# ML estimates for possibly hypothetical materials

With ML-r²SCAN with hybrid band edges, we obtain for a-Nb0.7La0.3O2.2 on top of InAs (remark: a learned potential made the glass; this method failed a lab check) a conduction band offset ΔEc (positive if lower in InAs) of 2.5 eV. With ML-r²SCAN with hybrid band edges, we obtain for a-Zr0.6Y0.4O1.8 on top of 1L MoS2 (remark: a learned potential made the glass; this method failed a lab check) a conduction band offset ΔEc (positive if lower in MoS2) of 2.7 eV. With ML-r²SCAN with hybrid band edges, after melting in r²SCAN, we obtain for a-Si0.7La0.3O1.85 on top of Si (remark: this method failed a lab check) a conduction band offset ΔEc (positive if lower in Si) of 2.5 eV. Calculations on amorphous GaTmO3 on 4H-SiC with ML-r²SCAN with hybrid band edges (remark: a learned potential made the glass; this method failed a lab check; 4f levels left out) yield a conduction band offset ΔEc (positive if lower in 4H-SiC) of -0.3 eV. With ML-r²SCAN with hybrid band edges, we obtain for amorphous Tb1O0.91N0.39 on InSb (remark: a learned potential made the glass; this method failed a lab check; 4f levels left out) a conduction band offset ΔEc (positive if lower in InSb) of 2.2 eV. Calculations on a-Y0.9Si0.1O1.55 on top of InP with ML-r²SCAN with hybrid band edges (remark: a learned potential made the glass; this method failed a lab check) yield a conduction band offset ΔEc (positive if lower in InP) of 2.6 eV. Calculations on a-Sc0.8Si0.2O1.6 on top of 1L MoS2 with ML-r²SCAN with hybrid band edges (remark: a learned potential made the glass; this method failed a lab check) yield a conduction band offset ΔEc (positive if lower in MoS2) of 2.8 eV. With ML-r²SCAN with hybrid band edges, we obtain for a-Ga0.6Hf0.4O1.7 on top of 4H-SiC (remark: a learned potential made the glass; this method failed a lab check) a conduction band offset ΔEc (positive if lower in 4H-SiC) of -0.1 eV. Calculations on a-P0.6Al0.4O2.1 on top of SiGe3 with ML-r²SCAN with hybrid band edges (remark: a learned potential made the glass; this method failed a lab check) yield a conduction band offset ΔEc (positive if lower in SiGe3) of 4.1 eV. Calculations on a-Sn0.9Hf0.1O2 on top of GaN with ML-r²SCAN with hybrid band edges (remark: a learned potential made the glass; this method failed a lab check) yield a conduction band offset ΔEc (positive if lower in GaN) of -1.0 eV. Calculations on a-Si0.9Ga0.1O1.67N0.19 on top of InGaAs2 with ML-r²SCAN with hybrid band edges (remark: a learned potential made the glass; this method failed a lab check) yield a conduction band offset ΔEc (positive if lower in InGaAs2) of 4.1 eV. With ML-r²SCAN with hybrid band edges, we obtain for a-Y0.8Zr0.2O1.6 on top of Si (remark: a learned potential made the glass; this method failed a lab check) a conduction band offset ΔEc (positive if lower in Si) of 1.6 eV. With ML-r²SCAN with hybrid band edges, we obtain for a-P0.7La0.3O2.2 on top of InGaAs2 (remark: a learned potential made the glass; this method failed a lab check) a conduction band offset ΔEc (positive if lower in InGaAs2) of 4.7 eV. Calculations on a-Dy0.6Al0.4O1.5 on top of Ge with ML-r²SCAN with hybrid band edges (remark: a learned potential made the glass; this method failed a lab check; 4f levels left out) yield a conduction band offset ΔEc (positive if lower in Ge) of 2.8 eV. With ML-r²SCAN with hybrid band edges, after melting in r²SCAN, we obtain for a-Si0.7Zr0.3O1.45N0.36 on top of SiGe (remark: this method failed a lab check) a conduction band offset ΔEc (positive if lower in SiGe) of 2.2 eV. Calculations on a-Be2Tm2O5 on top of GaN with ML-r²SCAN with hybrid band edges (remark: a learned potential made the glass; this method failed a lab check; 4f levels left out) yield a conduction band offset ΔEc (positive if lower in GaN) of 2.0 eV. With ML-r²SCAN with hybrid band edges, we obtain for a-Ba0.8B0.2O1.1 on top of GaN (remark: a learned potential made the glass; this method failed a lab check) a conduction band offset ΔEc (positive if lower in GaN) of 1.1 eV. With ML-r²SCAN with hybrid band edges, we obtain for a-B2Sn2O7 on top of GaN (remark: a learned potential made the glass; this method failed a lab check) a conduction band offset ΔEc (positive if lower in GaN) of 0.2 eV. Calculations on a-Zr0.5Sc0.5O1.5N0.17 on top of GaN with ML-r²SCAN with hybrid band edges (remark: a learned potential made the glass; this method failed a lab check) yield a conduction band offset ΔEc (positive if lower in GaN) of 1.3 eV. With ML-r²SCAN with hybrid band edges, we obtain for a-Ge0.6Hf0.4O1.22N0.52 on top of 4H-SiC (remark: a learned potential made the glass; this method failed a lab check) a conduction band offset ΔEc (positive if lower in 4H-SiC) of 0.2 eV. With ML-r²SCAN with hybrid band edges, we obtain for a-La0.8Al0.2O1.5 on top of Ga2AsSb (remark: a learned potential made the glass; this method failed a lab check) a conduction band offset ΔEc (positive if lower in Ga2AsSb) of 2.6 eV. Calculations on a-Sc0.5Tm0.5O1.71Mg0.19 on top of 4H-SiC with ML-r²SCAN with hybrid band edges (remark: a learned potential made the glass; this method failed a lab check; 4f levels left out) yield a conduction band offset ΔEc (positive if lower in 4H-SiC) of 0.4 eV. With ML-r²SCAN with hybrid band edges, we obtain for amorphous Nb0.8Pr0.2O2.3 on 4H-SiC (remark: a learned potential made the glass; this method failed a lab check; 4f levels left out) a conduction band offset ΔEc (positive if lower in 4H-SiC) of -0.2 eV. Calculations on amorphous Zr0.9La0.1O1.42N0.35 on InP with ML-r²SCAN with hybrid band edges (remark: a learned potential made the glass; this method failed a lab check) yield a conduction band offset ΔEc (positive if lower in InP) of 1.8 eV.